Estimated by a model fitted to DFT

ML-predicted r2SCAN run on wurtzite BeO, vacancy-assisted diffusion of substitutional Cl on O sites, charge state -1 finished: migration barrier = 5.54 eV